Estimated by a model fitted to DFT

According to ML-predicted HSE06, Ga on Ge's site next to interstitial O in diamond-cubic Ge (Fd-3m) has a binding energy for all-neutral constituents of 0.12 eV.

According to surrogate HSE06, the Al vacancy adjacent to a single O interstitial in alpha-Al2O3 (R-3c) has an equilibrium binding energy at the conduction band's bottom of -1.02 eV.